# Surrogate-model predictions for materials that may not exist (not first-principles results)

W5B4C (201) (space group P-4m2, #115)
functional: ML-r2SCAN
surface energy σ: 2.70 J m-2

In5NaSe4S4 (space group P-42m, #111)
functional: ML-HSE06
estimated VBM–CBM gap: 1.81 eV

V3La on an a-Al2O3 substrate
functional: ML-r2SCAN
remark: a learned potential made the glass
unrelaxed interfacial separation energy per unit area: 2.50 J m-2

InMnSrO6 (space group P312, #149), indium–manganese anti-site defect pair, charge: 0
functional: ML-r2SCAN+U
antisite pair formation energy (nearby sites): 0.70 eV

Hg0.3125Zn0.4375Cd0.25S/GaAs0.4375Sb0.5625 heterostructure (substrate: InP(001))
functional: ML-HSE06 with spin–orbit coupling
remark: this method failed a lab check
ΔEv (Hg0.3125Zn0.4375Cd0.25S relative to GaAs0.4375Sb0.5625): -1.37 eV

amorphous Si74Ta26 oxide
functional: ML-r2SCAN
remark: a learned potential made the glass
formation energy per atom (ΔEf): -2.93 eV per atom

ReTi2O6 (space group P42/mnm, #136)
functional: ML-r2SCAN
remark: without LO-TO splitting
highest Γ-point phonon frequency: 794 cm^-1

BaSm2HgS5 (space group F222)
functional: ML-HSE06
remark: 4f levels left out
estimated VBM–CBM gap: 2.30 eV